1. non-crystalline Ge₃₀Sb₁₇Te₄₆Se₇: ML-r2SCAN+D3 (remark: a learned potential made the glass) predicted bandgap without tail states 1.00 eV